Estimated by a model fitted to DFT

Within surrogate HSE06, Lu on Hf's site next to S on O's site in HfO2 (space group Pca21) is found to have a binding energy (positive if they attract) (Fermi level at the conduction band's bottom) of 0.08 eV.